# Estimates from a network trained on simulations for known or invented materials

ML-DFT-r2SCAN run on GdPd3 (Pm-3m, cubic) finished: largest sphere-integrated spin magnetic moment = 7.07 μ_B
ML-DFT-r2SCAN run on GaIr2SiTi2Zn2 (P-4m2, tetragonal) finished: largest sphere-integrated spin magnetic moment = 0.38 μ_B
ML-DFT-r2SCAN run on Cd2CuO3 (Immm, orthorhombic) finished: largest sphere-integrated spin magnetic moment = 0.57 μ_B
ML-DFT-r2SCAN run on AlCaFeRu (Pmmm, orthorhombic) finished: largest sphere-integrated spin magnetic moment = 2.84 μ_B
ML-r2SCAN+U run on FeH4Mo2O8P (P-4m2, tetragonal) finished: largest sphere-integrated spin magnetic moment = 4.01 μ_B
ML-r2SCAN+U run on Ag2CdCuF6 (P21/c, monoclinic) finished: largest sphere-integrated spin magnetic moment = 0.82 μ_B
ML-r2SCAN+U run on Ba3NiRa2O9 (P-3m1) finished: largest sphere-integrated spin magnetic moment = 1.05 μ_B
ML-DFT-r2SCAN run on Cu2PtRhV2 (Pmc21, orthorhombic) finished: largest sphere-integrated spin magnetic moment = 1.12 μ_B
ML-DFT-r2SCAN run on Sn3V12W (Pmmm, orthorhombic) finished: largest sphere-integrated spin magnetic moment = 0.76 μ_B
ML-DFT-r2SCAN run on CoGa4Y2Zn (Amm2, orthorhombic) finished: largest sphere-integrated spin magnetic moment = 0.96 μ_B
ML-DFT-r2SCAN run on ScMn3B4 (Cmcm) finished: largest sphere-integrated spin magnetic moment = 2.34 μ_B
ML-DFT-r2SCAN run on Fe5NbTa3V5 (R3, rhombohedral) finished: largest sphere-integrated spin magnetic moment = 2.14 μ_B
ML-DFT-r2SCAN run on Fe2RuTa9 (P4/mmm) finished: largest sphere-integrated spin magnetic moment = 1.98 μ_B
ML-r2SCAN+rVV10 run on AsBe4Cu5Pd8 (C2/m, monoclinic) finished: largest sphere-integrated spin magnetic moment = 0.36 μ_B
ML-DFT-r2SCAN run on BaGaIrO6 (P-31c, trigonal) finished: largest sphere-integrated spin magnetic moment = 0.72 μ_B
ML-DFT-r2SCAN run on Ge12Hf9Ir3Nb6Sc2 (P1, triclinic) finished: largest sphere-integrated spin magnetic moment = 0.28 μ_B